These calculated values have been blurred a little, so none is exact.

With the approximate HSE functional, the metastable (3-/4-) thermodynamic transition level below the conduction band edge for the Ba$_{\mathrm{Hf}}$-Sr$_{\mathrm{Hf}}$ associate in monoclinic hafnium dioxide (P2$_1$/c, no. 14) works out to 3.39 eV.
For the N$_{\mathrm{O}}$-Si$_{\mathrm{La}}$ associate in A-lanthanum(III) oxide (remark: N_O–Si_La(+5) may not be converged), we find the approximate PBE0 (5+/3+) thermodynamic transition level above the valence band edge to be about 1.74 eV.
Entry for the β-W(100)/columbite CaNb$_2$O$_6$(010) contact (remark: this method failed a lab check: a barrier's change between two metals on one substrate): approximate r2SCAN+rVV10 with HSE06 band edges p-SBH = 4.7 eV.
The approximate HSE prediction for the migration barrier height along [0 1 0] of Cl migration by the interstitial mechanism in Al2O3 (C2/m, θ-phase, charge -1) is 0.40 eV.
For a Σ = 13 (510) molybdenum grain boundary with C inserted in cavity 1 and a second C in place of the tightly packed Mo atom, the average segregation energy per defect expected from approximate r2SCAN (VASP, on a learned potential's structure, cutoff ev: 450, mesh ang: 32, semicore: True) is about -1.6 eV.
Within approximate HSE, the migration energy (E$_m$) for three-dimensional transport for V$_{\mathrm{O}}$-mediated Cl$_{\mathrm{O}}$ diffusion in cubic yttrium aluminium garnet (Y$_3$Al$_5$O$_{12}$) (Ia$\bar{3}$d, no. 230, garnet, charge state +1) (remark: At the highest saddle the closed shell isn't the lowest electronic state) comes to about 3.53 eV.
Evaluating the (2+/+) thermodynamic transition level above the valence band edge for a V$_{\mathrm{Sc}}$ center in cubic scandium(III) oxide (remark: the host may rearrange around v_Sc(+2); the host may rearrange around v_Sc(+1); a lower state of v_Sc(+2) may be missing) with approximate r²SCAN gives -0.1 eV.
Next is Zn in place of Al, Ga or In at the interface of In0.5Al0.5P on In0.5Ga0.5P(001) (1.55×10¹⁴ per cm²), where approximate HSE puts the segregation energy E$_{seg}$ from the In$_{0.5}$Ga$_{0.5}$P interior at 0.11 eV.
